compound, space group, theory, VLT (10 nm film) [%]
La2RhPtP2, P3m1, ML-r²SCAN+rVV10, 42